an ML model of a dielectric-dependent hybrid + SOC gives the SrHfO$_{3}$/LaScO$_{3}$ interface grown on Ca$_{0.5}$Pb$_{0.5}$Zr$_{0.5}$Sn$_{0.5}$O$_{3}$(001) (remark: this method failed a lab check) a barrier height for electrons going from SrHfO$_{3}$ to LaScO$_{3}$ of 0.29 eV. ML-r2SCAN+rVV10 with HSE06 band edges predicts that the Bi$_{2}$Te$_{3}$ monolayer/VS$_{2}$ interface (remark: this method failed a lab check) has an electron barrier height of 0.26 eV. ML-r2SCAN and r2SCAN+rVV10 predicts that In2SiS5 (space group P1) has an ion-clamped dielectric constant of 5.30. ML-r2SCAN+rVV10 with HSE06 band edges gives a tetragonal Ti$_{5}$Te$_{4}$(110)/rhombohedral Al$_{2}$O$_{3}$(0001) stack (remark: this method failed a lab check) an electron barrier height of 4.23 eV.